ML-r²SCAN+rVV10 with HSE06 band edges predicts that Al substituting for Si (Al_Si) in tetragonal ZnCu2SiTe4 (space group I-42m) (at the allowed chemical potentials that minimize its formation energy) (remark: further charges may be stable) has a formation energy with Fermi level in mid gap of -0.1 eV. an ML model of the study of adsorption in HSE06+D4 (starting from r²SCAN's structures) gives a (111)-oriented orthorhombic LaYReB4W surface (space group Amm2) an adsorption energy of O by HSE06+D4 of -2.6 eV.